Machine-learning estimates, not calculations

compound & method & remark & work of separation [J/m²] \\
\hline
cubic Ir3Ge7 (110) on top of hexagonal barium nickelate (10-10) & ML-predicted r2SCAN+rVV10 & this method failed a lab check: work of separation & 0.82 \\
orthorhombic chrome carbide (001) on top of orthorhombic platinum silicide (011) & ML-predicted r2SCAN+rVV10 & - & 3.44 \\
Pm-3m ScPt3(100) on P-43m Cu3NbSe4(100) & ML-predicted r2SCAN+rVV10 & this method failed a lab check: work of separation & 1.66 \\
cubic yttrium phosphide (100) on top of tetragonal SrGa4 (112) & ML-predicted r2SCAN+rVV10 & - & 0.94 \\
cubic SrMg (100) on top of L12 CuAu3 (110) & ML-predicted r2SCAN+rVV10 & - & 2.97 \\
Fm-3m Au(110) on P4mm PbTiO3(210) & ML-predicted r2SCAN+rVV10 & this method failed a lab check: work of separation & 1.04 \\
hexagonal PtSn (10-10) on top of cubic vanadium nitride (100) & ML-predicted r2SCAN+rVV10 & - & 1.06 \\
Pm-3m TbZn(110) on R-3m Ba3P2O8(0001) & ML-predicted r2SCAN+rVV10 & this method failed a lab check: work of separation & 0.64 \\